{"formula": "La2ZrO5", "sg": "P2_1/c", "case": "Zr interstitial migration, ion charge: 3, path: the easiest", "xc": "ML-r²SCAN on a learned potential's paths", "migration barrier [eV]": 1.47}
{"formula": "ScTa2C3", "sg": "R3m", "case": "C interstitial migration, path: the easiest", "xc": "ML-r²SCAN on a learned potential's paths", "migration barrier [eV]": 0.63}
{"formula": "K6O2Se", "sg": "P-31m", "case": "O diffusion via vacancies, ion charge: -2, path: the easiest", "xc": "ML-HSE06 on a learned potential's paths", "migration barrier [eV]": 1.23}
{"formula": "gold monosulfide (AuS)", "sg": "Pnnm", "case": "S diffusion via vacancies, ion charge: -2, path: the easiest", "xc": "ML-r²SCAN on a learned potential's paths", "migration barrier [eV]": 0.99}
{"formula": "Ca4Mn3O10", "sg": "Cmce", "case": "Ca diffusion via vacancies, ion charge: 2, path: the easiest", "xc": "ML-HSE06 on a learned potential's paths", "migration barrier [eV]": 1.49}
{"formula": "NiTe2", "sg": "Pa-3", "case": "Te migration by the vacancy mechanism, path: the easiest", "xc": "ML-HSE06 on a learned potential's paths", "migration barrier [eV]": 1.29}
{"formula": "barium zinc tantalum oxide (Ba3ZnTa2O9)", "sg": "P6_3/mmc", "case": "Ba interstitial migration, ion charge: 2, path: the easiest", "xc": "ML-r²SCAN on a learned potential's paths", "migration barrier [eV]": 0.83}
{"formula": "Ba4RuO5", "sg": "Immm", "case": "Ru diffusion via vacancies, ion charge: 1, path: the easiest", "xc": "ML-r²SCAN on a learned potential's paths", "migration barrier [eV]": 2.24}
{"formula": "Sr3MnO4", "sg": "Pmmm", "case": "O migration by the interstitial mechanism, path: the easiest", "xc": "ML-r²SCAN on a learned potential's paths", "migration barrier [eV]": 0.79}
{"formula": "Ge2IrO6", "sg": "Cmmm", "case": "O interstitial migration, path: the easiest", "xc": "ML-r²SCAN on a learned potential's paths", "migration barrier [eV]": 0.66}
{"formula": "Na3Ce2InS6", "sg": "C2/m", "case": "Na interstitial migration, ion charge: 2, path: the easiest", "xc": "ML-r²SCAN+rVV10 on a learned potential's paths", "migration barrier [eV]": 0.56}
{"formula": "lanthanum metal (La)", "sg": "Im-3m", "case": "La interstitial migration, path: the easiest", "xc": "ML-r²SCAN on a learned potential's paths", "migration barrier [eV]": 0.01}